Machine-learning estimates, not calculations

formula  method  remark  ideal work of separation [J m⁻²]
Pm-3m PaIr3(100) on P6/mmm LaCu2(10-10)  surrogate r2SCAN+rVV10  -  4.26
V6C5(0001)/Na3As(0001) interface  surrogate r2SCAN+rVV10  this method failed a lab check: work of separation  0.97
Fm-3m Pd(100) on Fm-3m Ag(110)  surrogate r2SCAN+rVV10  -  3.06
ScS(100)/BaGeF6(10-10) interface  surrogate r2SCAN+rVV10  this method failed a lab check: work of separation  0.56
WC(10-11)/Cu2HgSiSe4(010) interface  surrogate r2SCAN+rVV10  this method failed a lab check: work of separation  1.84
Sc2S3(001)/NaO(10-10) interface  surrogate r2SCAN+rVV10  -  1.54
TiB(210)/hexagonal MoS2(0001) interface  surrogate r2SCAN+rVV10  this method failed a lab check: work of separation  1.04
Zr3AlN(021)/TiB(001) interface  surrogate r2SCAN+rVV10  -  4.51
NiB(010)/Pb2OClF(010) interface  surrogate r2SCAN+rVV10  this method failed a lab check: work of separation  0.41
I-42d CuInS2(101) on Pmmm KAuO2(011)  surrogate r2SCAN+rVV10  -  0.46
IrO2(110)/BP(100) interface  surrogate r2SCAN+rVV10  this method failed a lab check: work of separation  3.5
Sn(100)/YSb(100) interface  surrogate r2SCAN+rVV10  -  0.84
AgCuS(100)/SnSe(100) [Pnma] interface  surrogate r2SCAN+rVV10  -  0.32
Ru(0001)/Cu3TaS4(110) interface  surrogate r2SCAN+rVV10  this method failed a lab check: work of separation  1.61
Rh(111)/TaN-terminated TaN(0001) (ε-TaN type)  surrogate r2SCAN+rVV10  this method has passed no lab check, and failed one on pairs that react  3.18
Y2C3(110)/Cu2ZnSiTe4(110) interface  surrogate r2SCAN+rVV10  this method failed a lab check: work of separation  1.96
CuAu3(110)/CaF2(110) interface  surrogate r2SCAN+rVV10  this method failed a lab check: work of separation  0.73
CaAg(001)/cubic CdS(110) interface  surrogate r2SCAN+rVV10  this method failed a lab check: work of separation  1.56
Ti(0001)/ZrW2(111) interface  surrogate r2SCAN+rVV10  -  5.65
P4/mbm Hf3Si2(110) on C2/m TaTe2(20-1)  surrogate r2SCAN+rVV10  -  2.43
P4/mmm FePd(101) on P-4m2 HgCdTe2(001) [zincblende (100)]  surrogate r2SCAN+rVV10  this method failed a lab check: work of separation  1.31
Rh(111)/B-terminated CuAl2-type Ta2B(001)  surrogate r2SCAN+rVV10  this method has passed no lab check, and failed one on pairs that react  5.31
ZrN(100)/LaZn5(0001) interface  surrogate r2SCAN+rVV10  -  1.78
TiSe2(0001)/BiPO4(0001) interface  surrogate r2SCAN+rVV10  this method failed a lab check: work of separation  0.26
LaMg(110)/CoPt(001) interface  surrogate r2SCAN+rVV10  -  3.81
K(110)/Ba2ZrO4(001) interface  surrogate r2SCAN+rVV10  this method failed a lab check: work of separation  0.29
Mo3Al2C(100)/AgCd2GaS4(110) interface  surrogate r2SCAN+rVV10  this method failed a lab check: work of separation  1.68
Zr3AlN(001)/Si(111) interface  surrogate r2SCAN+rVV10  this method failed a lab check: work of separation  2.98
Cr2O3(01-12)/NiSi3P4(100) interface  surrogate r2SCAN+rVV10  -  0.97
Pm-3m Ni3Si(110) on P21/m NbSe3(001)  surrogate r2SCAN+rVV10  -  2.44
CaMg2Bi2(0001)/cubic CdS(111)A interface  surrogate r2SCAN+rVV10  -  0.94
YPt2(110)/Ta2N(10-10) interface  surrogate r2SCAN+rVV10  -  3.52